These calculated values have been blurred a little, so none is exact.

For the migration barrier in the (0 0 1) plane for Ar migration by the interstitial mechanism in ZnO (P63mc, wurtzite, charge 0), the approximate hybrid DFT (HSE06) value is about 0.55 eV.
With approximate DFT (r2SCAN), the migration energy (Em) for three-dimensional transport for P migration by the interstitial mechanism in Sc2O3 (Ia-3, bixbyite, charge +5) (remark: r2SCAN's barrier changed by -0.66 eV from the smaller supercell to the larger, so it may not be converged in the cell's size) is 2.77 eV.
For interstitial K (K_i) diffusion in zircon-type hafnium silicate (q = +1), we find the approximate hybrid DFT (HSE06) migration energy (Em) parallel to [0 0 1] to be 0.58 eV.
The approximate DFT (r2SCAN) value of the migration energy (Em) for three-dimensional transport for diffusion of the P_As-V_As complex in zinc-blende aluminum arsenide (q = -1) is 2.65 eV.
Property: migration energy (Em) for three-dimensional transport; system: diffusion of the Ca_B-V_B complex in zinc-blende boron nitride (q = -4); approximate DFT (r2SCAN) value: about 3.83 eV.
Checked the approximate DFT (r2SCAN) migration energy (Em) parallel to [1 0 0] for interstitial Au (Au_i) diffusion in ordered ferroelectric HZO (q = -1) (remark: In r2SCAN a form with the displaced host atom further from the guest, or the host further rearranged, lies up to 0.1 eV below the lowest compact form) and got 1.1 eV.
For interstitial Co (Co_i) diffusion in rhombohedral lanthanum aluminate (q = +1) (remark: At the highest saddle the closed shell isn't the lowest electronic state; If the spin changes on the way, to 2 unpaired electrons, the barrier in r2SCAN could be as low as 1.99 eV; If the spin changes on the way, to 2 unpaired electrons, the barrier in HSE06 could be as low as 1.74 eV), the migration energy (Em) parallel to [1 2 -1] at the approximate hybrid DFT (HSE06) level of theory is about 2.48 eV.
Estimated migration energy (Em) for three-dimensional transport for S migration by the interstitial mechanism in GeO2 (P3121, α-quartz, charge +2) (approximate hybrid DFT (HSE06)): 1.04 eV.
According to approximate DFT (r2SCAN), the migration energy (Em) parallel to [0 1 0] for interstitial Ni (Ni_i) diffusion in θ-alumina (q = +2, unpaired electrons: 2) equals about 0.63 eV.
For P migration by the vacancy mechanism in SiC (P63mc, 4H, on Si's site, paired with a vacancy of Si, charge +1) (remark: The program warned of excitonic_instability at the lowest form or on the highest hop, so an electronic state may not be the lowest; At the highest saddle the closed shell isn't the lowest electronic state; If the spin changes on the way, to 2 unpaired electrons, the barrier in r2SCAN could be as low as 5.53 eV; If the spin changes on the way, to 2 unpaired electrons, the barrier in HSE06 could be as low as 6.24 eV), the migration barrier in the (0 0 1) plane expected from approximate DFT (r2SCAN) is 6.3 eV.
Approximate hybrid DFT (HSE06) | interstitial K (K_i) diffusion in θ-alumina (q = +1) | migration energy (Em) parallel to [0 1 0] | 0.45 eV
Note that the approximate DFT (r2SCAN) migration energy (Em) for three-dimensional transport for interstitial Ni (Ni_i) diffusion in zinc-blende ZnS (q = +1, unpaired electrons: 1) (remark: The lowest form's or the saddle's largest moves, in the smaller cell and then in HSE06, add up to over 0.8 Å, so HSE06's value is less sure) is about 0.01 eV.
According to approximate hybrid DFT (HSE06), the migration energy (Em) for three-dimensional transport for interstitial Sn (Sn_i) diffusion in corundum alumina (q = +4) (remark: 1 of the search's elastic bands or relaxations gave no result, which could hide a lower path; In r2SCAN a form with the displaced host atom further from the guest, or the host further rearranged, lies up to 0.4 eV below the lowest compact form) equals about 3.7 eV.
